Approximate values from a learned model:

Calculations on monoclinic B2Se3 (Cc, No. 9) with ML-HSE06 yield a predicted band gap of 2.52 eV.
With ML-r²SCAN+rVV10, we obtain for S47Sb9Te44 glass (remark: a learned potential made the glass) an energy of formation from the elements of 0.08 eV per atom.
With ML-r²SCAN+rVV10 with HSE06 band edges, we obtain for CdF2(110) with a CuZn(110) overlayer an n-type Schottky barrier height of 0.55 eV.
Calculations on monoclinic Ta3HfY2P4 (C2, No. 5) with ML-r²SCAN+rVV10 yield a predicted band gap of 0.00 eV.
Calculations on Cmcm TlI(001) on P42/nmc ZrO2(100) with ML-r²SCAN+rVV10 with HSE06 band edges yield a valence band offset of TlI with respect to ZrO2 of 2.05 eV.
Calculations on W3Lu on amorphous ZrO2 with 2 O/nm² between them with ML-r2SCAN (remark: a learned potential made the glass) yield a work of adhesion Wad for rigid separation of 4.08 J m⁻².
With ML-r²SCAN+rVV10 with HSE06 band edges, we obtain for P21/c ZnAs2(100) on Pnma Ca2GeO4(100) a valence band offset of ZnAs2 with respect to Ca2GeO4 of 3.26 eV.
With ML-PBEsol, we obtain for orthorhombic GaSmSb2 (C2221, No. 20) a formation enthalpy of -0.68 eV per atom.